According to ML-r2SCAN meta-GGA, a (001) slab of CaGeO$_{3}$ (calcium metagermanate) (Pnma) has an IP of 6.82 eV.
According to ML-HSE06 hybrid DFT, SnTa$_{4}$Te$_{8}$ (F$\bar{4}$3m) has an estimated E$_{g}$ of 0.00 eV.
At the ML-r2SCAN+rVV10 level, the (111) surface of Cu2ZnGeTe4 (I-42m) shows a surface energy per unit area of 0.55 J m-2.
According to ML-r2SCAN meta-GGA, Mn2Be17 (P-6m2) has an incompressibility of 118 GPa.
At the ML-r2SCAN+rVV10 level, Rb3AlZnGaAs3S13 (P21) shows an isotopically pure average lattice thermal conductivity at 300 K (r2SCAN, BTE) of 0.46 W/(m K).
At the ML-r2SCAN meta-GGA level, Au$_{4}$Mn$_{3}$Rh (Pmmm) shows a shear elastic modulus of 47.8 GPa.
According to ML-r2SCAN meta-GGA, amorphous Mg51Si43Sc6 oxide (remark: a learned potential made the glass) has an estimated band gap including tail states of 4.29 eV.
According to ML-r2SCAN+rVV10, amorphous P$_{25}$Sb$_{30}$Se$_{45}$ (remark: a learned potential made the glass) has a Young's modulus of elasticity of 21.4 GPa.
According to ML-r2SCAN meta-GGA, dilute-limit Y incorporation in Zr (zirconium) (P6$_{3}$/mmc) has an enthalpy of solution from the pure element of 0.35 eV.
At the ML-r2SCAN+rVV10 with HSE06 band edges level, a film of tetragonal pentamolybdenum trisilicide (110) on orthorhombic cobalt disilicide (110) (remark: this method failed a lab check) shows a Schottky barrier Φ$_{n}$ of 0.99 eV.
According to ML-HSE06 hybrid DFT, Bi$_{2}$ZnPdO$_{6}$ (R$\bar{3}$) has an estimated E$_{g}$ of 1.94 eV.
According to ML-r2SCAN meta-GGA, a Pt$_{3}$V/hafnium oxide stack, with 2 interfacial O atoms per nm² (remark: a learned potential made the glass) has a work of separation with slabs frozen at the interface geometry of 2.66 J m-2.